A fitted model's guesses:

At the ML-r²SCAN level, Rb2ScSbSe4 [P2/m] shows an electron band mass of 0.51 m_0.

According to ML-r²SCAN+rVV10, Fr2OsCl6 [Fm-3m] has an electron band mass of 11.2 m_0.

At the ML-r²SCAN+rVV10 level, Ba2BeSbN [P2_1/m] shows an electron band mass of 0.62 m_0.

According to ML-r²SCAN, Tl3Al7S12 [P2_1] has an electron band mass of 1.51 m_0.

According to ML-r²SCAN, BiS2 [Cmc2_1] has an electron band mass of 0.39 m_0.

According to ML-r²SCAN+rVV10, C2Li9ClFeN3O3S [P-1] has an electron band mass of 10.2 m_0.

At the ML-r²SCAN+rVV10 level, CuSbP2Se6 [R-3] shows an electron band mass of 0.47 m_0.

According to ML-r²SCAN+U, Th4Ti2MoWO16 [P-1] has an electron band mass of 5.9 m_0.

According to ML-r²SCAN, Na2CrF8 [C2/m] has an electron band mass of 12.5 m_0.

According to ML-r²SCAN+rVV10, C14H20FNOSe [P2_1] has an electron band mass of 5.4 m_0.

According to ML-r²SCAN, Nd6C5O6 [P-1] has an electron band mass of 1.46 m_0.

At the ML-r²SCAN level, Sr2MgIrO6 [P2_1/c] shows an electron band mass of 1.28 m_0.

According to ML-r²SCAN, BaSr(SO4)2 [P-3m1] has an electron band mass of 0.63 m_0.

According to ML-r²SCAN+rVV10, ZrCu2Bi2Au2S7 [Pmm2] has an electron band mass of 0.44 m_0.

According to ML-r²SCAN+rVV10, C19H15FeNO3 [P-1] has an electron band mass of 9.2 m_0.

At the ML-r²SCAN+rVV10, without spin-orbit coupling, over all directions level, Cd2SSe [P-4m2] shows an electron band mass of 0.130 m_0.

According to ML-r²SCAN+rVV10, BaICl [Pnma] has an electron band mass of 0.65 m_0.

At the ML-r²SCAN level, Sr2PoO5 [C2/c] shows an electron band mass of 0.61 m_0.

According to ML-r²SCAN+rVV10, Zn2GaSnCN5 [P-1] has an electron band mass of 0.36 m_0.

At the ML-r²SCAN+rVV10 level, BaLu2Hf4S12 [P-3] shows an electron band mass of 1.02 m_0.

According to ML-r²SCAN, Zr3Mn2CuAuS9 [Pbcm] has an electron band mass of 1.05 m_0.

At the ML-r²SCAN+rVV10 level, TlPt2S3 [P-3m1] shows an electron band mass of 0.46 m_0.

At the ML-r²SCAN+rVV10 level, Cs5K5Rb4Se2Cl6O2 [P-42m] shows an electron band mass of 0.43 m_0.

At the ML-r²SCAN, without spin-orbit coupling, over all directions level, Ag2TeSeS2 [Cmc2_1] shows an electron band mass of 1.08 m_0.